Machine-learning estimates, not calculations

orthorhombic Ru₂Si (010)/tetragonal CdSnAs₂ (110); estimated r2SCAN+rVV10 (remark: this method failed a lab check: work of separation); work of separation 2.4 J/m²
P63/mcm Ti5Si3(10-10) on Pnma MoGe2(100); estimated r2SCAN+rVV10; work of separation 3.81 J/m²
Fdd2 Y3Ge5(010) on P-3m1 SiTe2(10-10); estimated r2SCAN+rVV10; work of separation 1.29 J/m²
P21/m MoTe2(001) on P-31m InSiTe3(0001); estimated r2SCAN+rVV10 (remark: this method failed a lab check: work of separation); work of separation 0.31 J/m²